# Estimates from a network trained on simulations for possibly hypothetical materials

With ML-HSE06 + SOC, we obtain for the Al<sub>0.1875</sub>Ga<sub>0.8125</sub>As<sub>0.875</sub>P<sub>0.125</sub>–AlP heterointerface, strained to GaAs<sub>0.125</sub>P<sub>0.875</sub> (001) (remark: this method failed a lab check) a valence-band edge of Al<sub>0.1875</sub>Ga<sub>0.8125</sub>As<sub>0.875</sub>P<sub>0.125</sub> above that of AlP of 1.1 eV.
With ML-r²SCAN, we obtain for ScMgCo4B4 (P21/m) an α<sub>V</sub>/3 at 300 K of 8 ppm/°C.
Calculations on a (001) slab of Zn<sub>9</sub>Sc<sub>3</sub>ZrLi<sub>3</sub>S<sub>17</sub> (P2<sub>1</sub>) with ML-r²SCAN yield an ionization potential of 6.2 eV.
Calculations on ScNi<sub>2</sub>Ga on Si(111), with segregated Li with ML-r²SCAN yield an interface energy E<sub>int</sub> of -0.3 J m-2.
Calculations on TbEu2CI3O14 (C2/c) with ML-r²SCAN yield an α<sub>V</sub>/3 at 300 K of 10 ppm/°C.
Calculations on NaAl3Si3O10(OH)2 (Cc) with ML-HSE yield an estimated E<sub>gap</sub> of 6.7 eV.
Calculations on amorphous Ga69Y24B7 oxynitride with 38% N with an ML model of a learned potential yield a ρ<sub>mass</sub> of 4.6 g cm⁻³.
Calculations on the Pt<sub>i</sub> defect in PtSe (P4<sub>2</sub>/m) (under the most favorable growth conditions for the defect) with ML-r2SCAN with HSE06 band edges (remark: further charges may be stable) yield a defect formation energy at mid-gap of 2.1 eV.
With ML-HSE06 on a learned potential's paths, we obtain for Se interstitial migration in CaSe (Fm-3m) (path: the easiest) a migration barrier of 0.2 eV.
With ML-GGA-PBEsol, we obtain for a (023) slab of Sc<sub>3</sub>GeTe<sub>2</sub> (C2/c) an E<sub>vac</sub> − E<sub>F</sub> of 3.6 eV.
Calculations on a (100) slab of SnNi<sub>5</sub>Y<sub>12</sub> (Immm) with ML-RPBE yield an adsorption energy of atomic carbon at the GGA-RPBE level of 1.4 eV.
With ML-r²SCAN, we obtain for amorphous Zr-Ga-Nb-O (cation ratio Zr:Ga:Nb = 61:31:8) (remark: a learned potential made the glass) a dielectric constant κ (static) of 20.
Calculations on C<sub>10</sub>H<sub>14</sub>N<sub>8</sub>O<sub>4</sub>S<sub>2</sub> (Pmn2<sub>1</sub>) with ML-HSE yield a high-frequency dielectric constant of 2.8.
Calculations on Ti<sub>3</sub>ScSi<sub>4</sub> (Pm) with ML-r²SCAN yield a ρ(300 K) of 32 micro-ohm cm.
Calculations on the Mo–Hf antisite pair in Mo<sub>2</sub>HfO<sub>8</sub> (P-3m1) (charge: 0) with ML-r2SCAN+rVV10 yield a formation energy of a close antisite pair of 3.4 eV.
Calculations on a (001) slab of Ga<sub>16</sub>Cu<sub>3</sub>Y<sub>4</sub> (P4/mmm) with ML-r²SCAN yield a surface energy of 1.0 J m-2.
With ML-r²SCAN, we obtain for PtMn<sub>2</sub>Ge<sub>6</sub> (P-31m) a ΔE<sub>f</sub> of -0.1 eV atom⁻¹.
Calculations on amorphous arsenic-antimony-tellurium-selenium (40 at.% As, 7 at.% Sb, 37 at.% Te and 16 at.% Se) with ML-HSE (remark: a learned potential made the glass) yield an estimated band gap excluding tail states of 1.5 eV.
Calculations on a (101) slab of Co<sub>2</sub>C (I4/mmm) with ML-r²SCAN yield an E<sub>vac</sub> − E<sub>F</sub> of 4.5 eV.
With ML-r2SCAN+rVV10 with HSE06 band edges, we obtain for a tetragonal Pb<sub>2</sub>ZrTiO<sub>6</sub>(110) [perovskite (100)]/hexagonal MoSe<sub>2</sub>(0001) junction a valence-band edge of Pb<sub>2</sub>ZrTiO<sub>6</sub> above that of MoSe<sub>2</sub> of -0.3 eV.
Calculations on amorphous Si-Al-Sc-O (cation ratio Si:Al:Sc = 61:24:15) with ML-r²SCAN (remark: a learned potential made the glass) yield an estimated electronic gap counting tail states of 4.4 eV.
With ML-r²SCAN, we obtain for MgAuYb (C2/m) a bare plasma frequency ω<sub>pl</sub> of 3.8 eV.
Calculations on a (-111) slab of Nb<sub>16</sub>ScY<sub>7</sub>N<sub>24</sub> (P1) with an ML model of the study of adsorption in HSE06+D4 (starting from r2SCAN's structures) yield an energy of adsorption of hydrogen from D4-corrected HSE06 of -0.9 eV.
With ML-HSE, we obtain for a (11-20) slab of Zn<sub>3</sub>BN<sub>3</sub> (P6<sub>3</sub>/mmc) (from the bulk band edges) an ionization potential of 5.2 eV.